Estimates for ideal, clean interfaces

At the ML-r2SCAN+rVV10 level, P212121 ZnO2H2(001) on Fd-3m ZnAl2S4(100) shows a work of separation of 1.52 J/m². At the ML-r2SCAN+rVV10 level, P4/mmm TiAlN2(001) [rock salt (100)] on F-43m InP(110) (remark: this method failed a lab check: work of separation) shows a work of separation of 1.29 J/m². According to ML-r2SCAN+rVV10, a film of tetragonal MoO$_{2}$(100) on orthorhombic ScAlN$_{2}$(010) [wurtzite (10-10)] (remark: this method failed a lab check: work of separation) has a work of separation of 2.51 J/m². At the ML-r2SCAN+rVV10 level, Pm-3n W(110) on P4/nmm PbBrF(001) (remark: this method failed a lab check: work of separation) shows a work of separation of 0.89 J/m². According to ML-r2SCAN+rVV10, a film of L12 VIr$_{3}$(100) on cubic TiIr$_{3}$(110) has a work of separation of 6.01 J/m². At the ML-r2SCAN+rVV10 level, the Sb(0001)–N-terminated Ti$_{3}$AlN(111) interface (remark: this method has passed no lab check, and failed one on pairs that react) shows a work of separation of 0.81 J/m². According to ML-r2SCAN+rVV10, a film of hexagonal InN(10$\bar{1}$0) on tetragonal BaHfN$_{2}$(001) has a work of separation of 1.05 J/m². At the ML-r2SCAN+rVV10 level, a film of trigonal Te(10$\bar{1}$0) on orthorhombic ThSe$_{2}$(101) shows a work of separation of 0.33 J/m². According to ML-r2SCAN+rVV10, a film of orthorhombic PtGe(101) on monoclinic CuAl(11$\bar{2}$) has a work of separation of 2.62 J/m². According to ML-r2SCAN+rVV10, a film of L12 VRh$_{3}$(100) on cubic TiC(100) has a work of separation of 4.08 J/m². At the ML-r2SCAN+rVV10 level, a film of hexagonal ZnO(11$\bar{2}$0) on trigonal MgBe$_{2}$N$_{2}$(0001) shows a work of separation of 1.79 J/m². At the ML-r2SCAN+rVV10 level, a film of bcc K(110) on cubic PbS(110) (remark: this method failed a lab check: work of separation) shows a work of separation of 0.78 J/m². At the ML-r2SCAN+rVV10 level, a film of MAX-phase Ti$_{2}$AlN(0001) on tetragonal CuBSe$_{2}$(101) (remark: this method failed a lab check: work of separation) shows a work of separation of 2.96 J/m². At the ML-r2SCAN+rVV10 level, a film of monoclinic Pt$_{3}$Si(10$\bar{1}$) on orthorhombic KAuO$_{2}$(001) (remark: this method failed a lab check: work of separation) shows a work of separation of 0.55 J/m². At the ML-r2SCAN+rVV10 level, a film of orthorhombic CsCuO(010) on trigonal CaMg$_{2}$Bi$_{2}$(10$\bar{1}$1) shows a work of separation of 0.47 J/m². At the ML-r2SCAN+rVV10 level, a film of cubic V$_{3}$Sn(100) on monoclinic InNbO$_{4}$(010) (remark: this method failed a lab check: work of separation) shows a work of separation of 2.57 J/m².